Within ML-r²SCAN, the (111) surface plane of TbB₃O₆ (P1, triclinic) is found to have a surface energy of 0.75 J/m².